Estimates, from a fitted model

Columns: ML-estimated incompressibility [GPa]; ML-estimated Debye temperature [kelvin]
Sr4H3F5: 56 370
W3C (tritungsten carbide): 359 400
Ti0.99Mn0.01O0.91: 201 630
Er2Hf2O7 (erbium hafnate): 175 460
Al3InAs4: 71 340
K8CeSe6 [No. 148]: 21.8 190
Ta3VO6 [No. 182]: 188 430
CeTiO4: 190 480
Hf0.95Ti0.05: 109 240
Mo3Sb6.43Te0.57: 113 280
PrGdO3: 139 390
FeC (iron monocarbide): 225 650
NiOs4P12: 195 510
MgPt2: 174 270
Na0.9Ca0.1Al0.968Mg0.032Si2O6: 137 770
Ag2CrS4: 29.0 190
NdSi12Rh4: 154 470
PrHS [R-3m]: 83 360
CoCl0.1F1.9: 96 410
YbS0.75Se0.25: 68 270
SnP2: 52 310
C2NiF6 [No. 164]: 14.8 270
Au0.04Pd0.96Te2: 64 210
NaHf2GaO6: 164 480
CsEuFe4P4: 58 330
Sr3S4: 49.3 290
Mn2SnSe4 [Pnma]: 45.1 220
Al0.89B0.5Br1.5: 15.8 170
Mg0.66Zn0.34O: 158 720
Ta3S4.7O0.3: 101 280
NbAlCr21IrC10: 247 620
Mg3Al4In2S12: 66 350